Values estimated by a neural network for materials that may not exist (not first-principles results):

With ML-r²SCAN with HSE06 band edges, we obtain for ZrVSi on β-Ga2O3(001) (remark: this method failed a lab check) an n-type SBH of -0.1 eV. Calculations on PdTe in contact with O-terminated diamond(100) with ML-r²SCAN with HSE06 band edges (remark: this method failed a lab check) yield an n-type SBH of 2.7 eV. With ML-r²SCAN with HSE06 band edges, we obtain for ZrSi in contact with H-terminated diamond(100) (remark: this method failed a lab check) an n-type SBH of 4.5 eV. With ML-r²SCAN with HSE06 band edges, we obtain for TiSi in contact with ZnO(10-10) (remark: this method failed a lab check) an n-type SBH of -0.2 eV. Calculations on Zr2Ni in contact with ZnO(0001) with ML-r²SCAN with HSE06 band edges (remark: this method failed a lab check) yield an n-type SBH of -0.3 eV. With ML-r²SCAN with HSE06 band edges, we obtain for VPt2 in contact with Ga2AsSb(001) (remark: this method failed a lab check) an n-type SBH of 0.2 eV. With ML-r²SCAN with HSE06 band edges, we obtain for Pd2As in contact with 6H-SiC(0001) (remark: this method failed a lab check) an n-type SBH of 1.2 eV. Calculations on Hf3Ge2 in contact with AlN(000-1) with ML-r²SCAN with HSE06 band edges (remark: this method failed a lab check) yield an n-type SBH of 2.6 eV.